Properties predicted by machine learning for possibly hypothetical materials:

At the ML-HSE06+SOC level, the AlGaN (Al content 37.5%)/In0.1875Al0.4375Ga0.375N heterojunction (substrate: AlN(0001)) (remark: this method failed a lab check) shows a hole barrier from the first layer into the second of -0.30 eV.
According to ML-r2SCAN+rVV10, NaHoS2(0001) in R-3m (from the bulk band edges) (remark: 4f levels left out) has an ionization energy of 3.41 eV.
According to ML-DFT-r2SCAN, NbRh on Si(001) has an interface energy of -0.34 J/m².
At the ML-DFT-r2SCAN level, BaScSiO4F in P-1 (at a temperature of 300 K) shows an isotopically pure lattice thermal conductivity of 3.06 W/(m K).
At the ML-r2SCAN on a learned potential's paths level, calcium vacancy hopping in Ca6Pd2Ag in I4/m (path: the easiest) shows a migration barrier of 0.43 eV.
According to ML-DFT-r2SCAN, NiRhGe in Pnma has a plasma frequency of 3.13 eV.
At the ML-DFT-r2SCAN level, a solid solution of phosphorus in copper at a temperature of 700 K shows a free energy of segregation to grain boundaries of -0.85 eV.
According to ML-DFT-r2SCAN, Cu4Au3Ga(113) in P4/mmm has a work function of 4.79 eV.
At the ML-DFT-r2SCAN level, Cs2ErCl5(001) in Pnma (remark: 4f levels left out) shows an ionization energy of 6.49 eV.
According to ML-r2SCAN+rVV10, UO2F2 in Pnma has an estimated band gap of 2.67 eV.
At the ML-DFT-r2SCAN level, a neutral Nb vacancy in Nb3Pt in Pm-3n (Nb-rich) shows a formation energy of 2.40 eV.
According to ML-r2SCAN+rVV10, Ru(0001) bonded to Ca-terminated CaTiO3(010) (orthorhombic perovskite structure) (remark: this method failed a lab check) has a work of separation of 1.14 J/m².